These calculated values have been blurred a little, so none is exact.

At the approximate r2SCAN meta-GGA level, the upper bound on the migration barrier in the (2 0 -1) plane for Na diffusing interstitially in β-gallium(III) oxide (+1 charge state) is about 1.6 eV.
Result for As migration by the interstitial mechanism in CdTe (F-43m, zinc-blende, charge +1), approximate HSE06 hybrid DFT level, 3D migration energy barrier Em: about 0.50 eV.
With approximate HSE06 hybrid DFT, the Eb ((In(Hf)–Ta(Hf))⁻² from In(Hf)⁻¹ + Ta(Hf)⁻¹, positive if bound) for In on Hf's site next to Ta on Hf's site in monoclinic HfO2 (P21/c) is -0.22 eV.
Within the approximate HSE06 hybrid DFT approximation, the migration barrier within the (1 0 0) plane for La diffusing interstitially in orthorhombic yttrium trifluoride (+3 charge state) (remark: In r2SCAN a form with the displaced host atom further from the guest, or the host further rearranged, lies up to 0.4 eV below the lowest compact form) takes the value about 2.15 eV.
Checked the approximate r2SCAN meta-GGA partitioning energy (bulk AlN minus bulk GaN) for Mg in place of Al or Ga at the interface of AlN on GaN(0001) (2.85×10¹⁴ per cm²) and got about 0.1 eV.
Approximate r2SCAN meta-GGA energy of the Ga-site substitutional defect in the first atomic layer on the GaN side, relative to the primary interface site for B substituting for Ga or In at the In0.25Ga0.75N/GaN(0001) interface (2.85×10¹⁴ per cm²): 0.6 eV.
Modelling the Ia-3 Sc2O3(110)/P-4m2 AlGaAs2(112) [zincblende (110)] interface with approximate r²SCAN+rVV10 with HSE06 band edges, one finds that the ΔEv (Sc2O3 relative to AlGaAs2) is -3.35 eV.
According to approximate HSE06 hybrid DFT, the Eb ((F(O)–N(O))⁺⁵ from F(O)⁺¹ + N(O)⁺⁴, positive if bound) for the complex formed by F incorporated on the O sublattice and N incorporated on the O sublattice in cubic yttria (remark: F_O–N_O(+5) may not be converged) equals about -1.32 eV.
For the complex formed by F incorporated on the O sublattice and a La-site vacancy in rhombohedral perovskite LAO, the Eb (neutral pair from neutral constituents, positive if bound) at the approximate HSE06 hybrid DFT level of theory is about 5.5 eV.
Approximate HSE06 hybrid DFT puts the Eb (EF = Ev + Eg/2, positive if bound) for Be on Ga's site next to Si on Ga's site in zinc-blende GaAs (F-43m) at 0.12 eV.
Based on approximate HSE06 hybrid DFT, the [0 0 1] migration barrier for Ca diffusing interstitially in α-quartz germania (+2 charge state) is estimated at about 0.3 eV.
In approximate r²SCAN+rVV10 with HSE06 band edges, the ΔEv (WSeTe relative to YOBr) associated with 1L-YOBr/1L-WSeTe (remark: this method failed a lab check: barrier for holes) is about 3.22 eV.
This section concerns vacancy-mediated La diffusion on the In sublattice in indium(III) phosphide (InP) (-3 charge state) (remark: The r2SCAN search in 216 sites also met a path whose top is at only about 1.9 eV), whose 3D migration energy barrier Em in approximate r2SCAN meta-GGA is about 2.12 eV.
What does approximate HSE06 hybrid DFT give for the metastable Ec − ε(+1/+2) of the complex formed by N incorporated on the O sublattice and antisite Zn on the Ga sublattice in monoclinic IGZO (InGaZnO4) (P2/m, an ordered alloy) (remark: the host may rearrange around N_O–Zn_Ga(+2))? about 1.38 eV.
